Estimates for ideal, clean interfaces

Compound  Method  Remark  Work per unit area to separate the interface into two free surfaces [J/m^2]
copper(II) sulfide (0001) on an ilmenite-type calcium stannate (0001) substrate  surrogate r2SCAN+rVV10  this method failed a lab check: work of separation  0.9